A fitted model's guesses (not first-principles results)

Within ML-r2SCAN, Cs4Mo15H4N20 (space group P63/mcm) is found to have a lattice vibrational free energy at 1000 K of -166 meV per atom.

Within ML-r2SCAN, Rb3(SeO4)F (space group I4/mcm) is found to have a lattice vibrational free energy at 1000 K of -375 meV per atom.